These calculated values have been blurred a little, so none is exact.

With exchange and correlation described by approximate HSE, the trap level Et − Ev (4+/2+) for the S(O)–Li(Ga) complex in beta-Ga2O3 (remark: Li_Ga–S_O(+4) has rearranged away from the named sites) is about 1.98 eV.
The short answer is that the approximate r²SCAN trap level Et − Ev (2+/1+) for Sn on Ga's site next to interstitial O in beta-Ga2O3 (C2/m) (remark: Sn_Ga–O_i(+1) is lower with its parts further apart) is 0.11 eV.
Evaluating the trap level Et − Ev (2+/0) for the Sr(Hf)–Lu(Hf) complex in monoclinic HfO2 (remark: the host may rearrange around Lu_Hf–Sr_Hf(+2); the host may rearrange around Lu_Hf–Sr_Hf(0)) with approximate PBE0 gives about 0.00 eV.
The approximate HSE value of the trap level Et − Ev (0/1-) for the Ta(Hf)–La(Hf) complex in baddeleyite-type HfO2 is 5.01 eV.
For the v(O)–Mg(Si) complex in α-quartz SiO2 (P3221) (remark: the host may rearrange around Mg_Si–v_O(+2); a lower state of Mg_Si–v_O(+2) may be missing; Mg_Si–v_O(+2) may not be converged), approximate r²SCAN gives the trap level Et − Ev (2+/1+) as -0.3 eV.
This section concerns the Sc(Hf)–La(Hf) complex in o-HfO2 (Pca21) (remark: the host may rearrange around La_Hf–Sc_Hf(0)), whose trap level Et − Ev (0/2-) in approximate PBE0 is about 1.47 eV.
For the Si(Al)–N(O) complex in alpha-Al2O3 (R-3c), the trap level Et − Ev (1+/0) at the approximate HSE level of theory is about 1.75 eV.
Approximate HSE | Be on Al's site next to Zn on Al's site in wurtzite AlN (P63mc) | trap level Et − Ev (1+/0) | about 0.10 eV
The approximate PBE0 value of the trap level Et − Ev (4+/3+) for the Nb(Hf)–N(O) complex in monoclinic HfO2 (remark: the host may rearrange around N_O–Nb_Hf(+4)) is about 1.28 eV.
In this work, the trap level Et − Ev (1-/2-) for the F(O)–B(Be) complex in wurtzite BeO (P63mc) (remark: B_Be–F_O can rearrange into a lower defect) at the approximate r²SCAN level is about 7.0 eV.
[approximate r²SCAN] The trap level Et − Ev (5+/3+) for the Ti(Ga)–C(O) complex in beta-Ga2O3 (remark: the host may rearrange around C_O–Ti_Ga(+5); C_O–Ti_Ga(+5) may not be converged) is about 1.06 eV.
Question: For the P(Si)–Al(Si) complex in zircon-type HfSiO4 (remark: Al_Si–P_Si(-2) has rearranged away from the named sites; Al_Si–P_Si(-4) has rearranged away from the named sites; some electrons of Al_Si–P_Si(-4) may be the host's own), what is the trap level Et − Ev (2-/4-) in approximate HSE? Answer: about 6.4 eV.
Using approximate HSE, we find that the trap level Et − Ev (1+/1-) for the Si(Zr)–Cl(O) complex in monoclinic ZrO2 (P21/c) is about 5.26 eV.
The predicted trap level Et − Ev (3+/1+) for the v(O)–Sn(Ga) complex in InGaZnO4 (P2/m, ordered alloy phase), using approximate PBE0, is 1.45 eV.
For the W(Hf)–C(O) complex in monoclinic HfO2 (P21/c) (remark: some electrons of C_O–W_Hf(-4) may be the host's own; C_O–W_Hf can rearrange into a lower defect), the trap level Et − Ev (3-/4-) at the approximate r²SCAN level of theory is 4.62 eV.
